A fitted model's guesses for known or invented materials:

TaCr2 on AlGaN2(10-10) | ML-r2SCAN with HSE06 band edges (remark: this method failed a lab check) | electron barrier: 1.6 eV
ZrB2/3C-SiC(100) stack | ML-r2SCAN meta-GGA | interface energy: 2.8 J/m²
SrCa3Al4Pt8 in Pmmn, (001) surface | ML-r2SCAN meta-GGA | surface energy: 0.8 J/m2
CdMn15O32 in R-3m, #166 | ML-r2SCAN+U | hole mass: 10 m_e
β-(Al0.125Ga0.875)2O3/β-Ga2O3 on β-Ga2O3(010) | an ML model of a dielectric-dependent hybrid + spin-orbit coupling (remark: this method failed a lab check) | hole barrier from the first layer into the second: 0.0 eV
CaYB12 in P4/mmm, #123 | ML-r2SCAN meta-GGA | shear modulus: 96 GPa
Cs2Rb2Ge3Te3Se5 in R3c, temperature: 300 | ML-r2SCAN+rVV10 | mean lattice thermal conductivity with one isotope of each element at 300 K by the Boltzmann equation in r2SCAN: 0.24 W/(m K)
Sr3TiSi3Se5O24 in P1, #1 | ML-r2SCAN+rVV10 | formation energy: -2.1 eV/atom
In5GeS5 in C2/m, #12 | ML-r2SCAN, quasi-harmonic to first order | mean linear thermal expansion at 300 K by r2SCAN: 16 10⁻⁶/K
Mg2CdSe3 in C2/m, #12 | ML-r2SCAN+rVV10 | hole mass: 0.7 m_e
K0.5Ag0.5TaO3/Ba0.5Ca0.5HfO3 on LaGaO3(001) | an ML model of a dielectric-dependent hybrid + spin-orbit coupling (remark: this method failed a lab check) | hole barrier from the first layer into the second: 0.5 eV
bilayer MgTe2S | ML-r2SCAN+rVV10 (remark: this method failed a lab check) | work of separation: 0.35 J/m²
Y4CGe2 in I4/mmm, #139 | ML-r2SCAN meta-GGA | shear modulus: 51 GPa
bilayer of TaPTe4 | ML-r2SCAN+rVV10 (remark: this method failed a lab check) | work of separation: 0.33 J/m²
Pm-3m K3AuO(110) on P4mm BaTiO3(100) | ML-r2SCAN+rVV10 with HSE06 band edges | valence offset (film less substrate): 1.5 eV
Y3GeBi3Sb2 in I41/amd, (101) surface | ML-r2SCAN meta-GGA | work function: 4.2 eV